Estimates for ideal, clean interfaces

crystal & method & remark & W$_{sep}$ [J m-2] \\
\hline
Ti$_{2}$O(01$\bar{1}$1) (P$\bar{3}$m1)/Al(100) (Fm$\bar{3}$m) & ML-estimated r2SCAN+rVV10 & - & 2.67 \\
Mo(111) (Im$\bar{3}$m)/CuGaS$_{2}$(110) (I$\bar{4}$2d) & ML-estimated r2SCAN+rVV10 & this method failed a lab check: work of separation & 2.57 \\